A fitted model's guesses for real and hypothetical materials (not first-principles results)

Within ML-r²SCAN+SOC, As [C2/m] is found to have an E<sub>g</sub> (r2SCAN+SOC) of 0.63 eV.

La<sub>4</sub>Y<sub>2</sub>At<sub>6</sub>C<sub>3</sub> [P-3m1] was studied in ML-r²SCAN+SOC, where its E<sub>g</sub> (r2SCAN+SOC) equals 0.22 eV.

Ba3ScCuO5 [R-3m] was studied in ML-r²SCAN+SOC, where its E<sub>g</sub> (r2SCAN+SOC) equals 2.30 eV.

Within ML-r²SCAN+SOC, RbLiNiCl<sub>4</sub> [P2<sub>1</sub>/m] is found to have an E<sub>g</sub> (r2SCAN+SOC) of 2.38 eV.